Machine-learning estimates, not calculations

Q: What does estimated HSE06 give for the Zr_Ga-F_i pair in β-Ga2O3 (remark: shallow levels aren't counted)?
A: The ε(+1/0) referenced to the valence band edge is 0.83 eV.

Q: What does surrogate HSE06 give for Si on As's site next to interstitial Cl in cubic GaAs (remark: shallow levels aren't counted)?
A: The location of ε(0/-2) above the valence band edge is 1.17 eV.

Task: estimate the ML-HSE06 result for Ta at a site normally held by Hf adjacent to a single Nb atom replacing Hf in monoclinic HfO2 (remark: shallow levels aren't counted).
Answer: transition level above valence band (+1/0) 4.25 eV

Task: estimate the surrogate HSE06 result for Lu on In's site next to Re on Zn's site in InGaZnO4 in P2/m (an ordered alloy) (remark: shallow levels aren't counted).
Answer: transition level above valence band (+4/+3) 0.93 eV

Q: What does ML-predicted HSE06 give for a nearest-neighbor pair of Se substituting for N and Fe replacing a Ga atom in wurtzite GaN (remark: shallow levels aren't counted)?
A: The location of ε(+1/0) above the valence band edge is 1.95 eV.

Task: estimate the ML-estimated HSE06 result for a single Mn atom replacing In directly beside substitutional B on the In site in bixbyite In2O3 (remark: shallow levels aren't counted).
Answer: thermodynamic +1/0 level above the valence band 1.57 eV

Q: What does surrogate HSE06 give for Se on N's site next to Sr on B's site in bulk hexagonal BN (remark: shallow levels aren't counted)?
A: The ε(+2/+1) − E_V is 0.73 eV.

Task: estimate the surrogate HSE06 result for a B_La substitution paired with germanium in place of one lanthanum atom in hexagonal La2O3 (remark: shallow levels aren't counted).
Answer: +2/+1 level, VBM-referenced 0.78 eV

Q: What does ML-estimated HSE06 give for Te on O's site next to interstitial C in α-Al2O3 (remark: shallow levels aren't counted)?
A: The ε(+2/+1) referenced to the valence band edge is 2.86 eV.

Q: What does surrogate HSE06 give for C occupying one N site immediately neighbouring Cd occupying one Al site in wurtzite AlN (remark: shallow levels aren't counted)?
A: The +2/0 charge-state transition energy above the VBM is 1.18 eV.

Q: What does ML-HSE06 give for Be on Si's site next to La on Si's site in SiGe, ordered as zinc blende (the real alloy is random) (remark: shallow levels aren't counted)?
A: The 0/-1 ionization level above the VBM is 0.16 eV.

Task: estimate the estimated HSE06 result for the nearest-neighbour configuration of one Si atom in place of a host O atom and the H_i defect in m-ZrO2 (remark: shallow levels aren't counted).
Answer: ε(+1/-1) referenced to the valence band edge 3.14 eV

Q: What does ML-predicted HSE06 give for one Al atom in place of a host In atom immediately neighbouring Na on the In sublattice in zinc-blende InP (remark: shallow levels aren't counted)?
A: The transition level above valence band (0/-1) is 0.22 eV.

Q: What does ML-predicted HSE06 give for a sulfur atom occupying an oxygen site beside substitutional niobium on the titanium sublattice in rutile (TiO2) (remark: shallow levels aren't counted)?
A: The E(+1/0) − E_VBM is 3.09 eV.

Q: What does estimated HSE06 give for the nearest-neighbour pair of the Ga-on-Zr substitution and one O atom in place of a host Hf atom in HfZrO4 in Pc (an ordered alloy) (remark: shallow levels aren't counted)?
A: The energy of the -1/-2 transition above the valence band top is 3.28 eV.

Q: What does ML-HSE06 give for a complex of an Y_Si substitution and Zn at a Si site in zircon-type HfSiO4 (remark: shallow levels aren't counted)?
A: The transition level above valence band (+1/0) is 0.8 eV.

Q: What does surrogate HSE06 give for the nearest-neighbour pair of the S_O substitutional defect and one I atom in place of a host O atom in tetragonal SrTiO3 in I4/mcm (remark: shallow levels aren't counted)?
A: The +5/+3 level, VBM-referenced is 1.21 eV.

Task: estimate the estimated HSE06 result for a vacant Si site paired with an interstitial K atom at nearest-neighbour distance in alpha-quartz SiO2 in P3221 (remark: shallow levels aren't counted).
Answer: +1/0 charge-state transition energy above the VBM 2.05 eV

Task: estimate the estimated HSE06 result for a complex of C substituting for S and Mg in place of one W atom in 2H-WS2 in P63/mmc (remark: shallow levels aren't counted).
Answer: transition level above valence band (0/-1) 0.64 eV

Task: estimate the surrogate HSE06 result for Sn on Zn's site next to interstitial K in wurtzite ZnO in P63mc (remark: shallow levels aren't counted).
Answer: transition level above valence band (+2/+1) 2.01 eV

Q: What does ML-predicted HSE06 give for one O atom in an interstitial position and a single Se atom replacing F side by side in CaF2 in Fm-3m (remark: shallow levels aren't counted)?
A: The (0/-1) level measured from the valence band maximum is 4.29 eV.

Q: What does estimated HSE06 give for a vacant Sc site beside Na in place of one Sc atom in cubic Sc2O3 in Ia-3 (remark: shallow levels aren't counted)?
A: The -3/-5 charge-state transition energy above the VBM is 2.46 eV.

Task: estimate the ML-HSE06 result for C on S's site next to Mg on Mo's site in bulk 2H-MoS2 (remark: shallow levels aren't counted).
Answer: E(-2/-3) − E_VBM 1.31 eV

Task: estimate the ML-predicted HSE06 result for the P_Si substitutional defect directly beside the C monovacancy in 4H-SiC (remark: shallow levels aren't counted).
Answer: (+1/0) level measured from the valence band maximum 1.88 eV

Q: What does ML-HSE06 give for the nearest-neighbour pair of C at a site normally held by W and Ba at a site normally held by W in bulk 2H-WSe2 (remark: shallow levels aren't counted)?
A: The 0/-1 ionization level above the VBM is 0.64 eV.

Task: estimate the ML-predicted HSE06 result for a complex of N in place of one Si atom and a Pd_Si substitution in silicon (remark: shallow levels aren't counted).
Answer: ε(0/-1) above the valence band maximum 0.62 eV

Q: What does estimated HSE06 give for substitutional Sc on the Ce site and interstitial N side by side in ceria (CeO2) (remark: shallow levels aren't counted)?
A: The energy of the +4/+2 transition above the valence band top is 1.06 eV.

Q: What does ML-HSE06 give for a N vacancy paired with a missing N atom in β-Si3N4 (remark: shallow levels aren't counted)?
A: The -1/-2 thermodynamic level (from VBM) is 3.48 eV.

Q: What does ML-predicted HSE06 give for the H interstitial and the Mn_i defect side by side in diamond (C) (remark: shallow levels aren't counted)?
A: The thermodynamic +2/+1 level above the valence band is 0.79 eV.

Q: What does ML-estimated HSE06 give for the first-neighbour pair formed by one Na atom in place of a host La atom and the Zr-on-La substitution in rhombohedral LaAlO3 (remark: shallow levels aren't counted)?
A: The 0/-1 charge-state transition energy above the VBM is 0.48 eV.

Task: estimate the surrogate HSE06 result for a nearest-neighbor pair of Si at an Y site and substitutional Li on the Y sublattice in cubic Y2O3 in Ia-3 (remark: shallow levels aren't counted).
Answer: location of ε(0/-1) above the valence band edge 1.4 eV

Task: estimate the ML-HSE06 result for C replacing an O atom beside substitutional Al on the Sn sublattice in rutile SnO2 in P42/mnm (remark: shallow levels aren't counted).
Answer: location of ε(+3/+1) above the valence band edge 2.03 eV